Estimates, from a fitted model

For each compound: ML-estimated highest phonon frequency [cm⁻¹]; ML-estimated formation enthalpy per atom [eV atom⁻¹]; ML-estimated Debye temperature [K]; ML-estimated bulk modulus K [GPa]
NaTbO2 is 480 -3.08 430 95
Si21Ge2B6 is 690 0.00 640 116
Pd₀.₉₅Mg₀.₀₅ is 230 -0.09 280 182
KInI₄ is 190 -0.96 100 10.0
Gd₂MnPbO₆ (#14) is 660 -2.72 340 137
Na₂CdGeS₄ is 420 -0.95 240 33.9
NiTl₂Se₄ is 260 -0.28 150 31.3
CaLa₂CoO₅ is 700 -3.08 390 121